SrY2PO2N3 (#42)
functional: ML-DFT-HSE06
estimated band gap: 2.94 eV

YRh on diamond(001)
functional: ML-DFT-r2SCAN
interface energy: 3.29 J/m²